Crystal; Space group; System; Theory; Remark; Donor level (+/0) above E_v [eV]
PmSmMgSiO6; P21; Pm on O's site; ML-r²SCAN+rVV10 with HSE06 band edges; "further charges may be stable; 4f levels left out"; 4.48
Ag3TaS4; #215; Ag self-interstitial (Ag_i); ML-r²SCAN+rVV10 with HSE06 band edges; further charges may be stable; 1.93
Na16Hg3Te8; #166; Mg at the Na position (Mg_Na); ML-DFT-HSE06; further charges may be stable; 1.67
Sc3GaO6; #148; Mn at the Sc position (Mn_Sc); ML-r²SCAN with HSE06 band edges; further charges may be stable; 2.52
MgCdS2; #12; vacant Mg site (Va_Mg); ML-DFT-HSE06; further charges may be stable; 0.48
Cu2MgSiTe4; #121; Mg-on-Cu antisite (Mg_Cu); ML-DFT-HSE06; further charges may be stable; 1.53
MgCd3Te4; P-43m; Cr on Cd's site; ML-DD-RSH-CAM; further charges may be stable; 0.23
MgZnO2; #26; F at the O position (F_O); ML-r²SCAN with HSE06 band edges; further charges may be stable; 3.79